{"formula": "CuGaMg2Se4", "sg": "I-42m, tetragonal", "xc": "ML-HSEsol", "predicted band gap [eV]": 2.22}
{"formula": "GeHfSe6", "sg": "C2/m, monoclinic", "case": "neutral Vac_Ge defect, Ge-rich conditions", "xc": "ML-r2SCAN+rVV10", "formation energy [eV]": 1.98}
{"formula": "Al4FeSc", "sg": "Pmma, orthorhombic", "case": "(001) facet", "xc": "ML-r2SCAN meta-GGA", "surface energy [J/m²]": 1.44}
{"formula": "C2Ca2Te", "sg": "C2/c, monoclinic", "xc": "ML-r2SCAN meta-GGA", "formation energy [eV per atom]": -0.76}
{"formula": "Au3Y7", "sg": "P63mc, hexagonal", "xc": "ML-r2SCAN meta-GGA", "bulk modulus [GPa]": 57}
{"formula": "InP with a Sc0.7Hf0.3O1.65 overlayer", "xc": "ML-r2SCAN with hybrid band edges", "remark": "a learned potential made the glass; this method failed a lab check", "electron barrier [eV]": 2.62}
{"formula": "Ba2HfOS3", "sg": "C2/m, monoclinic", "case": "at 300 kelvin", "xc": "ML-r2SCAN meta-GGA", "isotopically pure lattice thermal conductivity [W/(m K)]": 2.58}
{"formula": "orthorhombic perovskite-structured LaScO3(010)–Rh(001) interface", "xc": "ML-r2SCAN+rVV10", "remark": "this method failed a lab check", "work of separation [J/m²]": 1.75}